Estimates for ideal, clean interfaces

estimated r²SCAN+rVV10 gives P63/mmc Ti3SiC2(0001) on Pm-3m HoMg(100) a work of separation W_sep of 3.46 J/m2.
estimated r²SCAN+rVV10 predicts that Cs2O(10-14) covered by GaAs(110) has a work of separation W_sep of 0.41 J/m2.
estimated r²SCAN+rVV10 predicts that NaI(100) covered by LuNbO4(110) has a work of separation W_sep of 0.61 J/m2.
estimated r²SCAN+rVV10 gives PrHg(110) covered by LuMg(100) a work of separation W_sep of 1.97 J/m2.